Learned estimates of DFT results for known or invented materials (not calculations).

[ML-r²SCAN] K3AmSm2O6 (P-3m1): electron mass m* in the basal (ab) plane = 6.3 m_0
[ML-r²SCAN] Ba3Zn3(TeO6)(PO4)2 (P321): electron mass m* in the basal (ab) plane = 0.53 m_0
[ML-r²SCAN] Ag3Sc3MoS8 (R-3m): electron mass m* in the basal (ab) plane = 1.55 m_0
[ML-r²SCAN] Li3MoH8 (I-42m): electron mass m* in the basal (ab) plane = 2.24 m_0
[ML-r²SCAN] Li3TiH7 (I41cd): electron mass m* in the basal (ab) plane = 1.07 m_0
[ML-r²SCAN] Y3ZnCdSb3S14 (P4mm): electron mass m* in the basal (ab) plane = 0.47 m_0
[ML-r2SCAN+rVV10] Rb4Sc3AuS8 (P42/nmc): electron mass m* in the basal (ab) plane = 1.17 m_0
[ML-r2SCAN+rVV10] Rb2BaU2S7 (I4/mmm): electron mass m* in the basal (ab) plane = 5.0 m_0
[ML-r²SCAN] Cs4Tl3ScO8 (R-3m): electron mass m* in the basal (ab) plane = 0.37 m_0
[ML-r²SCAN] Sr3SbBO3 (P63/mmc): electron mass m* in the basal (ab) plane = 0.75 m_0
[ML-r2SCAN+U] CdGaRhO4 (P4122): electron mass m* in the basal (ab) plane = 0.38 m_0
[ML-r²SCAN] BeVAsO6 (P-31c): electron mass m* in the basal (ab) plane = 0.81 m_0
[ML-r²SCAN] Cs2BaF4 (I4/mmm): electron mass m* in the basal (ab) plane = 0.48 m_0
[ML-r²SCAN] Sm3Ge6N11 (P4bm): electron mass m* in the basal (ab) plane = 0.81 m_0
[ML-r²SCAN] CsLiPbF6 (P-31c): electron mass m* in the basal (ab) plane = 1.30 m_0
[ML-r2SCAN+U] CoFeO2 (P63/mmc): electron mass m* in the basal (ab) plane = 3.1 m_0